Rough figures, taken from calculations and perturbed at random

Compound	Space group	Case	Functional	Migration barrier (within the (1 -1 2) plane) [eV]
LaAlO3	R-3c	Au migration by the interstitial mechanism, rhombohedral, charge -1	approximate r²SCAN	0.75